CaCN2 (01-12) (R-3m)/SiGe (110) (F-43m) junction, lattice match 2 by ML-r²SCAN+rVV10 with HSE06 band edges => valence offset (film less substrate) -2.96 eV